Approximate values from a learned model for known or invented materials (not simulated directly)

Within ML-r²SCAN, tetragonal Ti4PdZnGa10 (P4/mmm, No. 123) is found to have a compression modulus of 120 GPa. Within ML-HSE06+SOC, In0.875Al0.125P/Hg0.3125Mg0.6875S on InP(001) (remark: this method failed a lab check) is found to have a VBO (In0.875Al0.125P − Hg0.3125Mg0.6875S) of 1.0 eV.